Crystal & Space group & Functional & Predicted energy gap [eV] \\
\hline
orthorhombic ScMn$_{3}$Nb$_{7}$P$_{7}$O$_{41}$ & Pnma & ML-DFT-HSE06 & 2.49 \\